Estimates, from a fitted model

# ML-estimated lattice parameter [Å]; ML-estimated coefficient of thermal conductivity [W/(cm K)]; ML-estimated mean atomic volume [Å³/atom]
Tl9YTe6 (I4/m), 9.34 0.0045 32.3
Hf0.59Ta0.41C0.94 (Fm-3m), 4.168 0.32 11.88
Mg0.08In0.92 (#139), 8.73 0.39 25.6
Nb2As0.31S0.69C (#194), 3.335 0.17 13.84
SmGa3Rh (#107), 4.631 0.16 18.18
Li2AgP (#194), 4.305 0.051 15.30
Sr3Al2O5Br2 (#139), 4.005 0.023 16.27
In2Ag2Bi2S3Cl8 (P-62c), 6.93 0.0039 25.0
Fe3TiC (Pm-3m), 3.776 0.10 10.81
Eu3Au2 (#127), 8.49 0.039 30.6
Mo0.88W0.12Te2 (#194), 3.509 0.14 24.8
Au0.75Cd0.25Pd (#123), 3.314 1.3 15.97
Co0.94Ni0.06Sb3 (Im-3), 9.42 0.078 23.0
Cr4Pd5 (I4/mmm), 3.345 0.23 14.38
CdLiF3 (Pm-3m), 4.164 0.029 11.96
Gd0.05Ho0.95Al3Pb2O8 (#224), 9.62 0.022 15.02
Sc3Ir5B0.6P1.4 (#127), 8.90 0.12 14.80
Be4MoO7 (#216), 7.96 0.09 9.38
Sc5Ir3O12 (#230), 9.86 0.068 11.33
ErPd2Ge2 (#139), 4.197 0.21 17.72
BaGe2.92In0.08 (#194), 8.61 0.044 25.9
Pb0.91Sr0.09Te (Fm-3m), 6.71 0.013 33.6
Pd2OsPtGe2 (#122), 7.25 0.034 14.88
BaTi0.96Ir0.04O3 (R3m), 5.422 0.033 12.80
Y3Co9(OH)19Br8 (#148), 6.85 0.022 12.55
YMo2 (#227), 7.75 0.24 19.71
Zn2B2S5 (#92), 7.13 0.031 17.68
Ta2Ge0.62P0.38C (#194), 3.255 0.22 13.58
Ho2Sb0.4As0.6 (#194), 5.342 0.055 25.7
Rb3P5O9 (#157), 8.68 0.019 18.49
Cu2ClN (R-3m), 4.032 0.024 15.90
Au0.45Ir0.55 (Fd-3m), 6.006 0.30 15.48